Provenance: each value below was estimated by a machine-learned model emulating the named method, and none was calculated or measured. Some random noise has been added.

Here the relaxed film-substrate work of separation for Ag(001)/SrO(001) (rock salt structure) with 9.1 F atoms per square nanometre between film and substrate (remark: this method failed a lab check: a work of adhesion's change between two substrates) is given by ML-estimated r2SCAN+rVV10 as 1.3 J/m².
Turning to the first-neighbour pair formed by one Cu atom in place of a host Si atom and one Pt atom in an interstitial position in orthorhombic Si2N2O, the ML-estimated HSE06 binding energy (drop in energy from two distant neutral defects to one neutral pair) amounts to 4.9 eV.
What does ML-estimated r2SCAN+rVV10 give for the relaxed work of separation (cost per unit area of detaching the film, with the impurity on the more favourable face) of ScPO4(100) (zircon structure) covered first with 1/3 ML of Ti and then with Mo(110) (remark: this method failed a lab check: a work of adhesion's change between two substrates)? 1.2 J/m2.
In this work, the pairing energy (isolated neutral defects minus neutral pair, positive if bound) for Cu at an interstitial site immediately neighbouring La substituting for Sn in litharge-type SnO at the ML-estimated HSE06 level is 0.4 eV.
Q: What is the ML-estimated HSE06 binding energy (cost of moving the two defects far apart, all species neutral) for one Cl atom in place of a host F atom adjacent to the As_F substitutional defect in CaF2? A: 0.2 eV.
Question: For a vacant site bordered by one Al in substitutional positions in Ge after capturing the Zr_i defect, what is the attachment energy (one extra neutral interstitial joining a neutral cluster, positive if bound) in ML-estimated HSE06? Answer: about 2.3 eV.
For the work of separation for matlockite-type LaOBr(001) covered first with an amount of S equivalent to 0.83 ML and then with Sn(100) (remark: this method failed a lab check: a work of adhesion's change between two substrates), the ML-estimated r2SCAN+rVV10 value is 0.2 J/m2.
As for interstitial Mn immediately neighbouring substitutional Be on the Ge site in SiGe, the defect binding energy (pair and separate parts all uncharged, positive means bound) with ML-estimated HSE06 comes out at 1.84 eV.
ML-estimated r2SCAN predicts the segregation energy (energy change on moving the dopant from inside the semiconductor to its most stable interface site) for an interstitial Ni atom sitting between the HfIr3 film and the Si(111) surface (remark: an idealized interface) to be -1.7 eV.
The ML-estimated HSE06 number for the neutral binding energy (referenced to the two isolated neutral defects, positive if pairing is favoured) of the nearest-neighbour configuration of Mo occupying one Al site and the Bi-on-As substitution in AlAs is 0.27 eV.
Note on a single B atom replacing Te as a nearest neighbour of substitutional Mg on the Te site in monolayer MoTe2: binding energy (energy released when two neutral defects form a neutral pair) with ML-estimated HSE06 is about 0.9 eV.
As for Bi on the Ge sublattice at the plane of contact between NiGe and Ge(111) (remark: an idealized interface), the segregation energy per dopant atom with ML-estimated r2SCAN comes out at -1.2 eV.
For C at an interstitial site paired with the H-on-O substitution at nearest-neighbour distance in Hf0.5Zr0.5O2 in hafnia's polar orthorhombic form, with Hf and Zr in alternate (001) planes, the neutral complex binding energy at the ML-estimated HSE06 level of theory is about 1.1 eV.
Method: ML-estimated r2SCAN; property: segregation energy (final minus initial energy as the dopant leaves the semiconductor interior for the best interface site); structure: one Hf atom in an interstitial position at the plane of contact between alpha-FeSi2 and Si(001) (remark: an idealized interface); value: about -2.6 eV.
As for the Sb-on-O substitution adjacent to a single H atom replacing O in In2O3 (Ia-3) (remark: all defects neutral), the pairwise binding energy with ML-estimated HSE06 comes out at 1.1 eV.
For the N interstitial directly beside the Ru interstitial in SiGe (F-43m), we find the ML-estimated HSE06 pair binding energy (energy of the isolated neutral defects minus that of the neutral pair) to be about 1.62 eV.
The ML-estimated HSE06 prediction for the pair binding energy (energy of the isolated neutral defects minus that of the neutral pair) of the Zr_i defect in the first coordination shell of the Ni interstitial in Ge is about 1.3 eV.
For an interstitial Na atom captured by a vacancy in Si (Fd-3m) (remark: all defects neutral), we find the ML-estimated HSE06 defect-pair binding energy to be 2.3 eV.
